Surrogate-model predictions

diamond-cubic Ge, 1NN complex of F at an interstitial site with the N_Ge substitutional defect
functional: ML-predicted HSE06
complex binding energy with E_F at the conduction band's bottom: 0.31 eV

CoSi2 [Fm-3m], Ta migration by the vacancy mechanism, fluorite-type, on Si's site, paired with a vacancy of Si
functional: ML-r2SCAN
long-range migration barrier: 2.15 eV

alpha-Al2O3 [R-3c], P at a site normally held by O and substitutional Zr on the Al site side by side
functional: ML-predicted HSE06
defect-pair binding energy for P_O(-1) + Zr_Al(+1) → P_O–Zr_Al(0): 1.09 eV

WSe2 [P63/mmc], chromium migration by the interstitial mechanism, bulk 2H, charge 0
functional: ML-HSE06
diffusion barrier: 1.11 eV

rhombohedral perovskite LaAlO3, 1NN complex of a single C atom replacing O with Sn on the La sublattice
functional: estimated HSE06
pair binding energy at total charge 0: 1.31 eV

cubic diamond (C), complex of a P_C substitution and a Re atom occupying a C site
functional: ML-predicted HSE06
binding energy evaluated at the conduction band's bottom: 2.16 eV

α-quartz SiO2 [P3221], V_Si-Na_i complex
functional: ML-predicted HSE06
complex binding energy for total charge -2: 4.91 eV

crystalline InGaZnO4, with Ga and Zn ordered in rows, F on O's site next to Mn on In's site
functional: ML-estimated HSE06
remark: shallow levels aren't counted
+2/+1 charge-state transition energy above the VBM: 0.43 eV